Machine-learning estimates, not calculations

Pm-3m ZrRh3(110) with a Fm-3m ThSe(100) overlayer by estimated r2SCAN+rVV10 → work of separation 3.4 J/m²
Pnma ZrGe(110) with a Fm-3m PtIn2(110) overlayer by estimated r2SCAN+rVV10 → work of separation 1.91 J/m²
Pd(111) deposited on Si-ended W5Si3(110) by estimated r2SCAN+rVV10 (remark: this method has passed no lab check, and failed one on pairs that react) → work of separation 4.22 J/m²
Ir(001) deposited on TaC(001) by estimated r2SCAN+rVV10 (remark: this method has passed no lab check, and failed one on pairs that react) → work of separation 4.16 J/m²
P-3m1 TiS2(0001) with a C2/m NbAs2(10-1) overlayer by estimated r2SCAN+rVV10 (remark: this method failed a lab check: work of separation) → work of separation 0.47 J/m²
CoAl(110) deposited on YAlO3(010) by estimated r2SCAN+rVV10 (remark: this method failed a lab check: a work of adhesion's change between two substrates) → work of separation 1.96 J/m²
P-1 CaGe2O5(010) with a P6/mmm AlB2(0001) overlayer by estimated r2SCAN+rVV10 (remark: this method failed a lab check: work of separation) → work of separation 1.06 J/m²
P6/mmm YCu5(10-10) on P6422 TaSi2(0001) by estimated r2SCAN+rVV10 → work of separation 3.5 J/m²